C8H5Br3FNO (P-1) was studied in ML-r2SCAN+rVV10, where its electron effective mass m* equals 5 mₑ.
Within ML-r²SCAN, barium indium oxide (Ba4In6O13) (Iba2) (calculated at 300 K) is found to have a lattice contribution to thermal conductivity in the isotopically pure limit of 1.7 W/m·K.